amorphous SiO2/HfO2 with an oxide layer of 50% Bi and 50% Ti, at 3.6×10¹⁴ cations/cm² / ML-r2SCAN (remark: a learned potential made the glass; this method failed a lab check; the HfO2 is largely crystalline) / threshold-voltage change (ΔVTH): -0.402 V
Na₃Sr₂ScI₄Cl₆ (P-1) / ML-r2SCAN+rVV10 / mh: 2.95 m₀
Th₃B₂C₃ (201) surface (Cmmm) / ML-r2SCAN / workfunction: 2.53 eV
Mg3Zn4In9Ag24 (P21/m) / ML-r2SCAN / ΔEf: -0.05 eV per atom
Mn₄Pd₃Al (Pmmm) / ML-r2SCAN / incompressibility: 127 GPa
NiAl (110) on top of TiSi₂ (001) (C54 structure) / ML-r2SCAN+rVV10 (remark: this method failed a lab check) / work of separation W_sep: 3.11 J/m2
ErCa₂H₇ (P4₁2₁2), 300 K / ML-r2SCAN / phonon thermal conductivity of the isotopically pure crystal: 6.0 W m-1 K-1
C₁₂H₁₀CuIN₆ (P-1) / ML-r2SCAN and r2SCAN+rVV10 / high-frequency relative permittivity: 3.54
AgZnScTe₃ (R3m), Sc vacancy (V_Sc) / ML-r2SCAN+rVV10 with HSE06 band edges (remark: further charges may be stable) / charge-state transition level (0/−1) referenced to the VBM: 0.02 eV
LiPbPSe₄ (Ama2) / ML-PBEsol+U (remark: without LO-TO splitting) / highest phonon wavenumber at q = 0 (without LO–TO splitting): 450 cm^-1
F-43m ZnS(111)A on I4/mmm Ca4P2O(101) / ML-r2SCAN+rVV10 with HSE06 band edges / valence band step from Ca₄P₂O to ZnS: -1.18 eV
interface of InSb with In₀.₈₁₂₅Al₀.₁₈₇₅As (substrate: GaSb(001)) / ML-HSE06 + SOC (remark: this method failed a lab check) / valence band step from In₀.₈₁₂₅Al₀.₁₈₇₅As to InSb: 0.93 eV
GdAg₇Se₂S₉ (R-3) / ML-r2SCAN / ε(0): 17.4
Ca₂Ni₃Cu (R-3m) / ML-r2SCAN / shear modulus of elasticity: 41.5 GPa
Ta3In (P4/nmm) / ML-r2SCAN+rVV10 / shear modulus of elasticity: 61 GPa
VAl₃ (I4/mmm), Al–V exchange defect, charge: 0 / ML-r2SCAN / energy required to interchange two atoms on nearby lattice sites: 3.14 eV
K₇Rb₇Sb₆P₂Au₁₀ (01-18) surface (R-3m), from the bulk band edges / ML-HSE06 / VBM depth below vacuum: 3.04 eV
Mg₅IrAu₂ (100) surface (Pbam) / ML-r2SCAN+rVV10 / workfunction: 3.64 eV
Y2NiRh (Fm-3m) / ML-r2SCAN / shear modulus of elasticity: 34.8 GPa
Ba₃CaNi₂Mo₂O₁₂ (P1) / ML-HSE06 / high-frequency relative permittivity: 4.66
MnRuRhGa (F-43m) / ML-r2SCAN / shear modulus of elasticity: 108 GPa
amorphous Sb₉Si₆Se₅₄Te₃₁ / ML-r2SCAN+D3 (remark: a learned potential made the glass) / formation energy per atom: -0.05 eV per atom
BaTiInO (10-10) surface (P-3m1) / ML-r2SCAN+rVV10 / surface energy: 0.78 J/m2
Cr₂Cu₃Hg₃W₂O₁₃ (P-1) / ML-r2SCAN+U (remark: without LO-TO splitting) / highest phonon wavenumber at q = 0 (without LO–TO splitting): 857 cm^-1
AlH₅C₆OCl₂ (P-1) / ML-r2SCANh (remark: without LO-TO splitting) / highest phonon wavenumber at q = 0 (without LO–TO splitting): 3183 cm^-1
AgCrSnSe₄ (Imma), 300 K / ML-r2SCAN / phonon thermal conductivity of the isotopically pure crystal: 3.00 W m-1 K-1
NaU(AsO4)2 (R-3) / ML-r2SCAN+U / ΔEf: -2.12 eV per atom
Li₄AlSbO₆ (C2) / ML-HSE06 / predicted energy band gap: 6.09 eV
ScSi₁₂ (100) surface (Fm-3m) / ML-r2SCAN+rVV10 / workfunction: 4.63 eV
amorphous 80HfO₂-12BaO-5ZrO₂-3SiO₂ (mol%) / ML-r2SCAN+rVV10 (remark: a learned potential made the glass) / formation energy per atom: -3.68 eV per atom
Fr₂NpCl₆ (Fm-3m) / ML-r2SCAN+rVV10 / electron effective mass m*: 11.8 m₀
Ti₃Cu₂BiSbO₁₀ (P6₃) / ML-r2SCAN / mh: 6.3 m₀